Estimates for ideal, clean interfaces

| formula | method | remark | work of separation [J m-2] |
|---|---|---|---|
| TbHg(111)/LaZn(110) | surrogate r2SCAN+rVV10 | - | 2.02 |
| Cmcm Hf3AlN(001) on P42/mnm V8N(110) | surrogate r2SCAN+rVV10 | - | 4.1 |
| platinum disulfide (0001)/zinc tin antimonide (101) | surrogate r2SCAN+rVV10 | - | 0.4 |
| P4/mmm CoPt(001) on P63/mmc Ti3AlC2(0001) | surrogate r2SCAN+rVV10 | - | 5.34 |
| PrPt2(110)/FeNi(001) | surrogate r2SCAN+rVV10 | - | 3.33 |
| Pm-3m LaPb3(110) on F-43m GaSb(110) | surrogate r2SCAN+rVV10 | this method failed a lab check: work of separation | 0.99 |
| cobalt disilicide (110)/Ba3SnO(100) | surrogate r2SCAN+rVV10 | - | 2 |
| lanthanum oxychloride (001)/lithium fluoride (100) | surrogate r2SCAN+rVV10 | - | 0.21 |
| tantalum monoboride (111)/Ru7B3(10-10) | surrogate r2SCAN+rVV10 | - | 5.26 |
| nickel fluoride (110)/cubic zinc sulfide (110) | surrogate r2SCAN+rVV10 | - | 0.37 |
| hafnium silicate (110)/RbHoS2(10-14) | surrogate r2SCAN+rVV10 | - | 0.49 |
| P21/c MoO2(100) on P-6m2 WC(10-10) | surrogate r2SCAN+rVV10 | - | 2.08 |
| Im-3m Mo(100) on P-6m2 MoP(0001) | surrogate r2SCAN+rVV10 | - | 5.38 |
| palladium(111)/GST(0001) | surrogate r2SCAN+rVV10 | this method failed a lab check: work of separation | 1.76 |
| Mo3B2(201)/Sc3InN(110) | surrogate r2SCAN+rVV10 | - | 3.07 |
| film of tin(100) on lithium fluoride (110) (rock salt type) | surrogate r2SCAN+rVV10 | this method failed a lab check: a work of adhesion's change between two substrates | 0.33 |
| Ta3Al2C(110)/LaCd(110) | surrogate r2SCAN+rVV10 | - | 2.81 |
| P4/mbm Nb3Si2(111) on P-3m1 SiTe2(01-11) | surrogate r2SCAN+rVV10 | - | 2.95 |
| Cmcm Fe3Al2Si4(010) on P63/mmc Ti(0001) | surrogate r2SCAN+rVV10 | - | 4.11 |
| zirconium tritelluride (001)/vanadium monoboride (001) | surrogate r2SCAN+rVV10 | - | 1.69 |
| TbHg(110)/PtSn(10-11) | surrogate r2SCAN+rVV10 | - | 2.77 |
| Fm-3m NaCl(100) on I41/amd ScPO4(110) | surrogate r2SCAN+rVV10 | - | 0.31 |
| I41/amd Mo2N(100) on Pm-3m AuZn(111) | surrogate r2SCAN+rVV10 | - | 2.68 |
| Sc3InN(110)/beryllium(0001) | surrogate r2SCAN+rVV10 | - | 2.09 |
| praseodymium dihydride (110)/BiGaO3(001) | surrogate r2SCAN+rVV10 | this method failed a lab check: work of separation | 1.54 |
| Pt2Si3(10-10)/LaCd(100) | surrogate r2SCAN+rVV10 | - | 3.07 |
| ZrMo2(100)/NdCd(110) | surrogate r2SCAN+rVV10 | - | 3.01 |
| Co2MnAl(100)/chromium monoboride (010) | surrogate r2SCAN+rVV10 | - | 6.29 |
| V2Se9(110)/Nb2Se9(010) | surrogate r2SCAN+rVV10 | - | 0.86 |
| TaRu(110)/KAs(001) | surrogate r2SCAN+rVV10 | this method failed a lab check: work of separation | 0.74 |
| magnesium fluoride (100)/zinc gallate (100) | surrogate r2SCAN+rVV10 | - | 0.95 |
| Pm-3m NdCd(110) on R-3m NaErS2(10-14) | surrogate r2SCAN+rVV10 | this method failed a lab check: work of separation | 1.24 |